Predictions of a model fitted to DFT for materials that may not exist (not calculations)

crystal  space group  case  theory  remark  result
amorphous Ge13Sb3Te75Se9  -  -  ML-r2SCAN+D3  a learned potential made the glass  predicted bandgap without tail states 0.97 eV
Cs2SmReN4  Pc  -  ML-DFT-r2SCAN  -  shear modulus 17.2 GPa
Na3Ga2(TaO4)3  Ia-3d  -  ML-DFT-HSE06  -  predicted bandgap energy 5.65 eV
amorphous Tm1O1.71Zn0.19 on Si3Ge  -  -  ML-r2SCAN with hybrid band edges  a learned potential made the glass; this method failed a lab check; 4f levels left out  CBM of Tm1O1.71Zn0.19 relative to Si3Ge 1.67 eV
InAs (110)/Pd interface  -  -  ML-DFT-r2SCAN  -  specific interfacial energy -1.14 J/m2
a-As28In27S30Se15  -  -  ML-r2SCAN with HSE06's shift  a learned potential made the glass; this method failed a lab check  predicted E_g (Tauc) 1.29 eV
Fr3NbF8  P43212  -  ML-DFT-r2SCAN  -  average electron effective mass 33 m₀
Sn5Ca2Te2(110) surface  P4/nmm  -  ML-r2SCAN+rVV10  -  work function 3.93 eV
a-ZrO2 covered by crystalline Nb3VN4  -  -  ML-DFT-r2SCAN  a learned potential made the glass  work per unit area to separate the interface without relaxation 2.14 J/m2
CaMoO4 (112)/Sb (0001) interface  -  -  ML-r2SCAN+rVV10  this method failed a lab check  work of separation W_sep 0.30 J/m2
Mg3O2Se  Cmcm  -  ML-r2SCAN+rVV10  -  average electron effective mass 0.28 m₀
K3Ce3ThS8  P-1  -  ML-r2SCAN+rVV10  -  predicted bandgap energy 0.56 eV
MgZnTe2  I-42d  Li on Zn's site  ML-DFT-HSE06  further charges may be stable  (0/−) CTL above the VBM 0.18 eV
Sr2DyTeO6  I-4m2  -  ML-DFT-r2SCAN  -  shear modulus 63 GPa
MgCu3H24C28N12Cl4  P312  -  ML-r2SCAN+rVV10  -  hole effective mass 10.1 m₀
CdGaSbSe  R3m  In on Cd's site, in the growth that favours it most  ML-r2SCAN+rVV10 with HSE06 band edges  further charges may be stable  ΔH_f (E_F = E_VBM + E_g/2) 0.25 eV
Sc4Mn15CoSbAs12  C2/c  -  ML-DFT-r2SCAN  -  predicted bandgap energy 0.00 eV
CaBi2  Cmcm  -  ML-r2SCAN+rVV10  -  shear modulus 20.6 GPa
Ta2FePtSn2  I-42d  In-on-Sn substitution (In_Sn)  ML-r2SCAN with HSE06 band edges  further charges may be stable  (0/−) CTL above the VBM 0.06 eV
GeS monolayer/PdTe2  -  -  ML-r2SCAN+rVV10  -  energy per unit area to separate the interface into unrelaxed slabs 0.34 J/m2
stack of two SbI3 monolayers  -  -  ML-r2SCAN+rVV10  this method failed a lab check  ideal work of separation 0.192 J/m2
C  P63/mmc  dilute Se impurity  ML-r2SCAN+rVV10  -  enthalpy of solution from the pure element 6.04 eV
MgO  Fdd2  O migration by the vacancy mechanism, charge: -2, path: the easiest  ML-HSE06 on a learned potential's paths  -  migration energy barrier 1.54 eV
Ta73B16W11 metallic glass  -  -  ML-DFT-r2SCAN  a learned potential made the glass  density (d) 15.72 g/cm^3
La3VO6  Cmc21  -  ML-DFT-r2SCAN  -  hole effective mass 19.3 m₀
GeGaCSe  Cc  C-site vacancy (V_C), Δμ at the growth limit of lowest defect ΔH_f  ML-r2SCAN+rVV10 with HSE06 band edges  further charges may be stable  ΔH_f (E_F = E_VBM + E_g/2) 1.84 eV
alumotantite (AlTaO4)  -  Si-on-Al substitution (Si_Al), Δμ at the growth limit of lowest defect ΔH_f  ML-r2SCAN with HSE06 band edges  further charges may be stable  ΔH_f (E_F = E_VBM + E_g/2) -0.73 eV
B6C  Cmcm  -  ML-r2SCAN, quasi-harmonic to first order  -  r²SCAN orientation-averaged coefficient of linear thermal expansion at room temperature 2.5 10⁻⁶/K
Ag2AlInSe4  I-4  -  an ML model of an optimally tuned hybrid with spin-orbit coupling  -  predicted bandgap energy 1.92 eV
Cu2Cr3S5(11-22) surface  P6/mmm  -  ML-DFT-r2SCAN  -  work function 5.16 eV
stack of two Nb3SnZr6 monolayers  -  -  ML-r2SCAN+rVV10  this method failed a lab check  ideal work of separation 0.398 J/m2
a-ZrO2 covered by crystalline Ir3Sc  -  -  ML-DFT-r2SCAN  a learned potential made the glass  work per unit area to separate the interface without relaxation 3.72 J/m2